Rough figures, taken from calculations and perturbed at random

| Compound | Space group | Case | Method | Remark | Acceptor level (0/1-) above Ev [eV] |
|---|---|---|---|---|---|
| monoclinic HfO2 | P21/c | complex of La at the Hf position and Ca at the Hf position | approximate DFT-HSE06 | the host may rearrange around Ca_Hf–La_Hf(0); the host may rearrange around Ca_Hf–La_Hf(-1) | 0.86 |